{"compound": "MgZnBeS3", "space_group": "Pmn21", "system": "temperature: 300", "method": "ML-r2SCAN+rVV10", "κL (avg., isotopically pure, 300 K, r2SCAN-BTE) [W/m-K]": 14.3}
{"compound": "RbAcF4", "space_group": "P4/mmm", "system": "at 300 K", "method": "ML-r2SCAN meta-GGA", "isotopically pure lattice thermal conductivity [W/m-K]": 4.0}
{"compound": "Hg3OBr4", "space_group": "#198", "system": "at a temperature of 300 K", "method": "ML-r2SCAN meta-GGA", "isotopically pure lattice thermal conductivity [W/m-K]": 0.280}
{"compound": "La15LuCu16O48", "space_group": "#146", "system": "at a temperature of 300 K", "method": "ML-r2SCAN+U", "isotopically pure lattice thermal conductivity [W/m-K]": 2.60}